Learned estimates of DFT results (not simulated directly).

| crystal | symmetry | theory | volume [Å³ per atom] |
|---|---|---|---|
| GaSrO | R-3m | ML-r2SCAN | 19.5 |